Machine-learning estimates, not calculations

{"formula": "2H-WSe2", "sg": "P63/mmc", "case": "Ge on W's site next to Ti on W's site", "xc": "ML-HSE06", "remark": "shallow levels aren't counted", "(0/-1) thermodynamic transition level below the conduction band edge [eV]": 1.32}
{"formula": "AlN", "case": "pair made of a Zr-for-Al substitution and a vanadium interstitial defect", "xc": "surrogate HSE06", "remark": "shallow levels aren't counted", "(+2/+1) thermodynamic transition level below the conduction band edge [eV]": 2.3}
{"formula": "ZnGaInO4", "sg": "P2/m, No. 10", "case": "Li–K complex (Li_Zn–K_i), long-range-ordered alloy", "xc": "estimated HSE06", "remark": "shallow levels aren't counted", "(+1/0) thermodynamic transition level below the conduction band edge [eV]": 2.75}
{"formula": "rhombohedral LaAlO3", "sg": "R-3c", "case": "N on O's site next to Se on O's site", "xc": "surrogate HSE06", "remark": "shallow levels aren't counted", "(+1/0) thermodynamic transition level below the conduction band edge [eV]": 3.27}
{"formula": "GaAs", "case": "Re–H complex (Re_Ga–H_i)", "xc": "ML-HSE06", "remark": "shallow levels aren't counted", "(+1/0) thermodynamic transition level below the conduction band edge [eV]": 0.47}
{"formula": "4H-SiC", "sg": "P63mc, No. 186", "case": "Ga–Mg complex (GaC–MgSi)", "xc": "ML-predicted HSE06", "remark": "shallow levels aren't counted", "(-1/-2) thermodynamic transition level below the conduction band edge [eV]": 0.98}
{"formula": "ZnTe", "sg": "F-43m", "case": "Mo on Zn's site next to a vacancy of Te", "xc": "ML-estimated HSE06", "remark": "shallow levels aren't counted", "(+2/0) thermodynamic transition level below the conduction band edge [eV]": 1.3}
{"formula": "Si", "case": "H–Ni complex (H_i–Ni_i)", "xc": "surrogate HSE06", "remark": "shallow levels aren't counted", "(+1/-1) thermodynamic transition level below the conduction band edge [eV]": 0.51}
{"formula": "ZrSiO4", "sg": "I41/amd", "case": "La on Zr's site next to interstitial Mn", "xc": "surrogate HSE06", "remark": "shallow levels aren't counted", "(+3/+2) thermodynamic transition level below the conduction band edge [eV]": 5.07}
{"formula": "Cu2O", "sg": "Pn-3m, No. 224", "case": "Hf–Lu complex (HfCu–LuCu)", "xc": "ML-predicted HSE06", "remark": "shallow levels aren't counted", "(+2/+1) thermodynamic transition level below the conduction band edge [eV]": 1.1}
{"formula": "wurtzite BeO", "sg": "P63mc, No. 186", "case": "C–W complex (CO–WBe)", "xc": "ML-estimated HSE06", "remark": "shallow levels aren't counted", "(-1/-2) thermodynamic transition level below the conduction band edge [eV]": 1.82}
{"formula": "diamond-cubic Ge", "sg": "Fd-3m", "case": "Au on Ge's site next to Bi on Ge's site", "xc": "surrogate HSE06", "remark": "shallow levels aren't counted", "(-1/-2) thermodynamic transition level below the conduction band edge [eV]": 0.04}
{"formula": "α-quartz SiO2", "case": "vacancy–C complex (V_O–C_i)", "xc": "ML-HSE06", "remark": "shallow levels aren't counted", "(+2/+1) thermodynamic transition level below the conduction band edge [eV]": 5.4}
{"formula": "o-HfO2", "sg": "Pca21, No. 29", "case": "Cu–Na complex (Cu_i–Na_i)", "xc": "estimated HSE06", "remark": "shallow levels aren't counted", "(0/-2) thermodynamic transition level below the conduction band edge [eV]": 0.47}
{"formula": "InP", "case": "Ca–W complex (CaIn–WIn)", "xc": "ML-HSE06", "remark": "shallow levels aren't counted", "(+2/+1) thermodynamic transition level below the conduction band edge [eV]": 0.72}
{"formula": "cubic BAs", "sg": "F-43m, No. 216", "case": "P–Li complex (P_B–Li_i)", "xc": "ML-HSE06", "remark": "shallow levels aren't counted", "(+2/+1) thermodynamic transition level below the conduction band edge [eV]": 1.33}